# Machine-learning estimates (not first-principles results)

crystal & space group & case & theory & remark & result \\
\hline
zirconium boride & P6/mmm & - & ML-r²SCAN & without LO-TO splitting & highest zone-center phonon frequency 787 cm⁻¹ \\
Mg5CdS6 & C2/m & at 300 K & ML-r²SCAN & - & isotopically pure lattice thermal conductivity 4.5 W/(m K) \\
strontium monoaluminate & P2_1/m & Al–Sr exchange defect, charge: 0 & ML-r²SCAN & - & energy to exchange two nearby atoms 5.65 eV \\
yttrium tin sulfide Y5SnS5 & C2/m & - & ML-r²SCAN & - & plasma frequency 2.70 eV \\
Bi2CuRuO6 & P21/c & Bi migration by the interstitial mechanism, charge: 2, path: the easiest & ML-HSE06 on a learned potential's paths & - & migration barrier 0.74 eV \\
Mo3C2 & P63/m & - & ML-rev-vdW-DF2 & - & formation energy -0.08 eV per atom \\
cobalt palladium arsenide CoPdAs & Pnma & - & ML-r²SCAN & - & formation energy -0.22 eV per atom \\
Fe3Ni19GeO25 & P23 & - & ML-r2SCAN+U & - & bulk modulus 203 GPa \\
VB on SiGe(110) & - & - & ML-r²SCAN & - & interface energy 1.85 J/m² \\
Pd2Si in contact with β-Ga2O3 (100) & - & - & ML-r²SCAN & - & interface energy 0.83 J/m² \\
lithium tin telluride Li2SnTe3 & Cmc2_1 & (100)-oriented surface, from the bulk band edges & ML-HSE & - & ionization potential 5.70 eV \\
trigonal SiO2 (10-11)/InGaAs2 (100) [zincblende (110)] heterostructure, coincidence cell 2 & - & - & ML-r2SCAN+rVV10 with HSE06 band edges & - & valence offset (film less substrate) -3.83 eV \\